Provenance: each value below was estimated by a machine-learned model emulating the named method, and none was calculated or measured. Some random noise has been added.

We report the surrogate r²SCAN work of separation for a layer of Cd (0001) on a substrate of CoSi (110) (FeSi type) with hydrogen at 1/3 monolayer coverage sandwiched between them (remark: not checked against measurements) as 0.83 J m⁻².
The short answer is that the surrogate r²SCAN relaxed film-substrate work of separation for an interface holding hydrogen at 5.7 atoms per nm² between Au (001) and NaF (001) (rock salt type) (remark: not checked against measurements) is about 0.04 J m⁻².
Surrogate r2SCAN+rVV10 predicts the relaxed separation energy per unit area for Cu3Au (111) in contact with TiSi2 (111) (C49 structure) across an interface containing 3.6e14 magnesium atoms per square centimetre (remark: this method has passed no lab check, and failed one on pairs that react) to be 1.9 J m⁻².
At the surrogate r²SCAN level, the relaxed separation energy per unit area for an overlayer of CuPd (110) on YVO4 (100) (zircon type) with sulfur at a coverage of 0.21 ML at the buried interface (remark: not checked against measurements) is about 0.27 J m⁻².
Modelling the interface between Pd (001) and HfO2 (111) (baddeleyite structure) containing fluorine at 1/2 monolayer coverage (remark: not checked against measurements) with surrogate r²SCAN, one finds that the relaxed work of adhesion is 1.38 J m⁻².
The table lists the surrogate r²SCAN work of separation (relaxed, with the impurity staying on whichever surface gives the lower energy) for the interface between CoAl (110) and ZrSi (111) (FeB type) containing 0.61 ML of oxygen (remark: not checked against measurements) as 0.98 J m⁻².
Result for a layer of Ru (0001) on a substrate of Si-ended La2SiO5 (010) (X1 oxyorthosilicate type) with nitrogen impurities at 4.8e14 cm⁻² sandwiched between them (remark: not checked against measurements), surrogate r²SCAN level, relaxed work of adhesion: 0.6 J m⁻².
In surrogate r²SCAN, the relaxed adhesion energy (work per area to split the interface, minimized over which surface keeps the impurity) associated with the Ir (111)-on-Al-ended Ti3AlC2 (0001) (312 MAX type) interface carrying an amount of nitrogen equivalent to 2/3 ML (remark: not checked against measurements) is 4.0 J m⁻².
The interfacial work of separation (both surfaces relaxed, impurity retained by the one that binds it more strongly) that surrogate r2SCAN+rVV10 assigns to a layer of Ir (111) on a substrate of ZrO2 (111) (baddeleyite structure) with carbon impurities at 1.1e15 cm⁻² sandwiched between them (remark: this method failed a lab check: a work of adhesion's change between two substrates) is 1.0 J m⁻².
Within surrogate r²SCAN, the film-substrate work of separation (including relaxation, with the impurity remaining on the surface where it is more stable) for the Pd (111)/S-ended Ti2SC (0001) (211 MAX type) interface with chromium at 3.2 atoms per nm² (remark: not checked against measurements) comes to about 2.25 J m⁻².
For reference, the surrogate r²SCAN work of separation for Pb (111) in contact with B-ended TaB2 (0001) (aluminium diboride type) across an interface containing carbon at 10.8 atoms per nm² (remark: not checked against measurements) is about 0.0 J m⁻².
The entry for Ta (110) deposited over 13.3 boron atoms per square nanometre on HfO2 (001) (baddeleyite structure) (remark: not checked against measurements) records the surrogate r²SCAN film-substrate work of separation (including relaxation, with the impurity remaining on the surface where it is more stable) as 1.1 J m⁻².
According to surrogate r2SCAN+rVV10, the relaxed separation work (lower of the values for leaving the impurity on the film or on the substrate) for the interface between Os (0001) and B-ended NbB2 (0001) (aluminium diboride type) containing an amount of carbon equivalent to 0.67 ML (remark: this method has passed no lab check, and failed one on pairs that react) equals about 3.2 J m⁻².
The predicted work of adhesion (energy per area to part the interface into relaxed surfaces, leaving the impurity where the energy is lower) for the Pd (001)/YOF (0001) (rhombohedral oxyfluoride type) interface after the addition of an amount of fluorine equivalent to 0.80 ML (remark: this method failed a lab check: a work of adhesion's change between two substrates), using surrogate r2SCAN+rVV10, is 0.6 J m⁻².
For a system consisting of RuSi (110) (caesium chloride type) covered first with 1/2 ML of fluorine and then with Os (0001) (remark: not checked against measurements), the surrogate r²SCAN relaxed work of separation (cost per unit area of detaching the film, with the impurity on the more favourable face) is about 0.61 J m⁻².
The surrogate r2SCAN+rVV10 data give the relaxed adhesion energy (work per area to split the interface, minimized over which surface keeps the impurity) for an overlayer of Cu (111) on TaN-ended TaN (11-21) (ε-TaN structure) with chlorine at an areal density of 12.9 nm^-2 at the buried interface (remark: this method has passed no lab check, and failed one on pairs that react) as about 2.01 J m⁻².
Checked the surrogate r²SCAN relaxed work of separation for the Sn (100)/TaN (10-11) (ε-TaN structure) interface with 6.3 atoms of sulfur per square nanometre (remark: not checked against measurements) and got about 0.4 J m⁻².
